{"compound": "Pm3Al6Cd6Sn3Pt14", "space_group": "Pm", "method": "ML-r2SCAN", "bulk modulus [GPa]": 130}
{"compound": "Pt3Ge2 (001)/CaTe (100) interface", "method": "ML-r²SCAN+rVV10 with HSE06 band edges", "remark": "this method failed a lab check", "electron barrier [eV]": 1.1}
{"compound": "amorphous Te-Ge-S (22 at.% Ge and 11 at.% S, balance Te)", "method": "ML-r²SCAN+D3", "remark": "a learned potential made the glass", "formation energy [eV/atom]": 0.0}
{"compound": "Ar (100)/GaSb (110) heterojunction", "method": "ML-r²SCAN+rVV10 with HSE06 band edges", "valence offset (film less substrate) [eV]": -6.3}
{"compound": "Mg5Ba3Ta4O18", "space_group": "P3", "method": "ML-r²SCAN+U", "bulk modulus [GPa]": 131}
{"compound": "amorphous Fe77Zn23 oxide", "method": "ML-r²SCAN+rVV10", "remark": "a learned potential made the glass", "density [g/cm³]": 5.3}
{"compound": "V2AlC (0001)/Co2Ge (001) (Pnma), lattice match 2", "method": "ML-r²SCAN+rVV10", "remark": "this method failed a lab check", "work of separation [J/m²]": 4.9}
{"compound": "monolayer PdS2 in contact with Mg (10-10)", "method": "ML-r²SCAN+rVV10 with HSE06 band edges", "remark": "this method failed a lab check", "electron barrier [eV]": 0.6}
{"compound": "YCu3Zn4(110) surface", "space_group": "Pm-3n", "method": "ML-r2SCAN", "adsorption energy of NH3 by r2SCAN [eV]": -1.1}
{"compound": "Sr8Sc2InTe6S6", "space_group": "P-1", "method": "ML-r2SCAN", "electronic permittivity": 6.4}
{"compound": "Tl2CaSe2", "space_group": "R-3m", "system": "at T = 300 K", "method": "ML-r2SCAN", "isotopically pure lattice thermal conductivity [W/(m K)]": 1.1}
{"compound": "GeSiAs2", "space_group": "P3m1", "system": "(11-20) surface, from the bulk band edges", "method": "ML-r2SCAN", "ionization potential [eV]": 4.8}
{"compound": "ZnGe7P12(2-1-13) surface", "space_group": "R-3", "method": "ML-r2SCAN", "surface energy [J/m²]": 0.6}
{"compound": "TiAl (101)/monoclinic tungsten trioxide-structured WO3 (001) interface", "method": "ML-r²SCAN+rVV10 with HSE06 band edges", "electron barrier [eV]": 0.0}
{"compound": "InGaAs2", "space_group": "P-4m2", "system": "chromium-on-indium substitution, under the most favorable growth conditions for the defect", "method": "ML-r²SCAN+rVV10 with HSE06 band edges", "remark": "further charges may be stable", "formation energy with Fermi level in mid gap [eV]": 1.3}
{"compound": "amorphous SiAlYON (22.9 at.% Si, 13.4 at.% Al, 3.2 at.% Y, 40.6 at.% O and 20 at.% N)", "method": "ML-r2SCAN", "remark": "a learned potential made the glass", "formation energy [eV/atom]": -2.4}